Estimates from a network trained on simulations for known or invented materials.

ML-r²SCAN+rVV10 predicts that In<sub>2</sub>RbTe<sub>4</sub>Tl (P4/mcc) has an incompressibility of 23 GPa. ML-DFT (r2SCAN) predicts that B<sub>4</sub>Cr<sub>3</sub>Si<sub>20</sub>V<sub>9</sub> (Pbam) has an incompressibility of 196 GPa.